Estimates from a network trained on simulations (not first-principles results):

At the ML-PBEsol+U level, CaCo$_{3}$O$_{8}$ (Cm) shows a stiffness matrix element C$_{33}$ of 140 GPa.
At the ML-r2SCAN level, CaLa3Al4In4 (Cmcm) shows a stiffness matrix element C$_{33}$ of 97 GPa.